Machine-learning estimates, not calculations

Pnma Nb2C(201) on Fm-3m DyH2(111) was studied in ML-estimated r2SCAN+rVV10, where its work of separation W_sep equals 2.5 J m⁻².

Ti₂GaN(0001) [P6₃/mmc] deposited on Sr(0001) [P6₃/mmc] was studied in ML-estimated r2SCAN+rVV10, where its work of separation W_sep equals 2.1 J m⁻².

Within ML-estimated r2SCAN+rVV10, Dy(101̄1) [P6₃/mmc] deposited on BaHI(001) [P4/nmm] (remark: this method failed a lab check: work of separation) is found to have a work of separation W_sep of 0.5 J m⁻².

Within ML-estimated r2SCAN+rVV10, P-3m1 CaZn2P2(0001) on Immm Sr2PdO3(001) is found to have a work of separation W_sep of 1 J m⁻².

Within ML-estimated r2SCAN+rVV10, Pm-3m TmMg(110) on Pm-3m Pd3Sn(100) is found to have a work of separation W_sep of 4.1 J m⁻².

Within ML-estimated r2SCAN+rVV10, Sr₂Nb₅O₉(001) [P4/mmm] deposited on GeTe(110) [Fm3̄m] (remark: this method failed a lab check: work of separation) is found to have a work of separation W_sep of 1.1 J m⁻².

Within ML-estimated r2SCAN+rVV10, MoP(101̄0) [P6̄m2] deposited on Sr₂Si(100) [Pnma] (remark: this method failed a lab check: work of separation) is found to have a work of separation W_sep of 1.7 J m⁻².

YSi₂(001) [I4₁/amd] deposited on SiGe(110) [F4̄3m] was studied in ML-estimated r2SCAN+rVV10 (remark: this method failed a lab check: work of separation), where its work of separation W_sep equals 1.8 J m⁻².

P6/mmm TiB2(0001) on I4/mmm Pr2O2Te(101) was studied in ML-estimated r2SCAN+rVV10 (remark: this method failed a lab check: work of separation), where its work of separation W_sep equals 1.9 J m⁻².

Within ML-estimated r2SCAN+rVV10, Ni(100) [Fm3̄m] deposited on MoTe₂(0001) [P6₃/mmc] (remark: this method failed a lab check: work of separation) is found to have a work of separation W_sep of 1.7 J m⁻².

Within ML-estimated r2SCAN+rVV10, P42/mnm MnF2(110) on Cmc21 Ag2GeS3(110) is found to have a work of separation W_sep of 0.5 J m⁻².

Within ML-estimated r2SCAN+rVV10, La(100) [Fm3̄m] deposited on Ba₂TiO₄(001) [P2₁/c] (remark: this method failed a lab check: work of separation) is found to have a work of separation W_sep of 1.1 J m⁻².